{"formula": "orthorhombic Gd3Si2NO7", "sg": "Pbca, no. 61", "xc": "ML-DD-r2SCANH with spin-orbit coupling", "estimated bandgap [eV]": 5.73}
{"formula": "trigonal intermetallic Ca21Cr3Ir7Pb7", "sg": "P-3, no. 147", "xc": "ML-PBEsol + SOC", "bulk resistivity at room temperature [μΩ cm]": 158}
{"formula": "orthorhombic calcium indium oxide (Ca2In2O5)", "sg": "Ima2, no. 46", "xc": "ML-r2SCANh", "static εr": 13.0}
{"formula": "amorphous antimony-selenium-sulfur (44 at.% Sb, 43 at.% Se and 13 at.% S)", "xc": "ML-r2SCAN+D3", "remark": "a learned potential made the glass", "per-atom formation energy [eV per atom]": -0.16}
{"formula": "RbCa10Si4Ge3As15", "sg": "Pmn21", "xc": "ML-r2SCAN meta-GGA", "bulk modulus B [GPa]": 47.5}
{"formula": "orthorhombic lanthanum silver silicide (La2AgSi3)", "sg": "Imm2, no. 44", "xc": "ML-r2SCAN meta-GGA", "estimated bandgap [eV]": 0.00}
{"formula": "BaPtH5", "sg": "Pna21", "xc": "ML-HSE06 hybrid DFT", "estimated bandgap [eV]": 1.39}
{"formula": "triclinic Ba2Ca2ZnCdSb2As2(132) slab", "sg": "P-1, no. 2", "xc": "an ML model of the study of adsorption in HSE06+D4 (starting from r2SCAN's structures)", "O adsorption energy (HSE06+D4) [eV]": -0.24}